Q: What does ML-DFT-r2SCAN give for wurtz-stannite Ag$_2$CdSiS$_4$?
A: The ionic permittivity is 3.0.

Q: What does ML-r²SCAN shifted to the HSE06 gap give for Ti2Ni2InBi (space group I-42d)?
A: The refractive index at 589 nm (along c) is 4.5.

Task: estimate the ML-r²SCAN+U shifted to the HSE06 gap result for MgCuPdO$_4$ (space group Imma).
Answer: onset of direct absorption at 10 per μm 3.1 eV

Task: estimate the ML-r²SCAN+rVV10 result for melt-quenched amorphous Zr$_{0.43}$La$_{0.43}$Ge$_{0.08}$Si$_{0.06}$O$_x$ (remark: a learned potential made the glass).
Answer: mean coordination of the cations 6.4

Q: What does ML-DFT-r2SCAN give for Sr4ZnC2 (space group Cmcm)?
A: The transverse sound speed is 2.1 km/s.

Task: estimate the ML-DFT-r2SCAN result for RbSbS$_3$ (space group Cmcm) (calculated at 300 K).
Answer: frequency below which heat is carried (50%) 38 cm-1

Task: estimate the ML-DFT-r2SCAN result for Ca$_2$GaAl (space group Pbca).
Answer: Young's modulus 67 GPa

Q: What does ML-r²SCAN+rVV10 give for In$_6$CoTe$_{10}$ (space group P$\bar{6}$2c) (calculated at 300 K)?
A: The heat capacity weighted anharmonic linewidth percent of frequency is 2.3.

Q: What does ML-DFT-r2SCAN give for CrFeCo12BW4 (space group Cmm2)?
A: The reflectance (450 nm) is 59 %.

Task: estimate the ML-DFT-r2SCAN result for NdYAs$_3$N$_7$ (space group P2$_1$/c).
Answer: density 5.6 g/cm³

Task: estimate the ML-DFT-r2SCAN result for Mg$_3$Cd$_{15}$Te$_4$Se$_{14}$ (space group P$\bar{1}$).
Answer: hole mass (along c) 1.3 m_e

Task: estimate the ML-DFT-r2SCAN result for Mg2La3Zn2 (space group Pmma).
Answer: permittivity at 633 nm (ε1) -9

Q: What does ML-DFT-r2SCAN give for Nb$_7$Sb$_4$ (space group C2/m)?
A: The absorption of a small sphere in water (400 to 700 nm) is 12 μm²/μm³.

Task: estimate the ML-DFT-r2SCAN result for ZnBeBPN$_4$ (space group I$\bar{4}$).
Answer: estimated band gap with spin-orbit coupling 4.1 eV

Task: estimate the ML-DFT-r2SCAN result for Ca5ScZn3Ni2Pt2 (space group Cmc21) (remark: probably metallic, and in good metals electrons carry most of the heat).
Answer: minimum lattice thermal conductivity 0.59 W/(m K)

Task: estimate the ML-DFT-r2SCAN result for Ba3Sr6Ca6Sb2Pt6 (space group P4/mbm).
Answer: elastic constant (C33) 61 GPa

Q: What does ML-r²SCAN+U shifted to the HSE06 gap give for ZnMn(WO$_4$)$_2$ (space group I$\bar{4}$m2)?
A: The efficiency of an ideal solar cell 0.5 μm thick by direct absorption is 0 %.

Task: estimate the ML-DFT-r2SCAN result for LiCa$_2$Ga$_4$ClO$_{12}$ (space group Pbam).
Answer: net magnetic moment 0.00 μB per atom

Q: What does ML-r²SCAN+rVV10 and r²SCAN give for K$_4$BaY$_6$S$_{12}$ (space group C2/m)?
A: The hole polaron binding is 104 meV.

Task: estimate the ML-r²SCAN+rVV10 shifted to the HSE06 gap result for TlAsP$_2$S$_6$ (space group P$\bar{1}$).
Answer: birefringence at long wavelengths 0.22

Task: estimate the ML-DFT-r2SCAN result for La$_3$CoGe$_3$Ru$_2$ (space group Pbam).
Answer: interband ε2 (1 eV) 28

Task: estimate the ML-DFT-r2SCAN result for ZrTaPd6 (space group P4/mmm).
Answer: interband ε2 (0.5 eV) 22

Q: What does ML-r²SCAN+rVV10 give for the potassium(110)/zinc metatitanate (10$\bar{1}$4) (ilmenite type) interface (remark: this method failed a lab check)?
A: The contact angle is 0 degrees.

Q: What does ML-DFT-r2SCAN give for BiAu$_3$O$_6$ (space group C2/m)?
A: The hole Frohlich coupling is 2.1.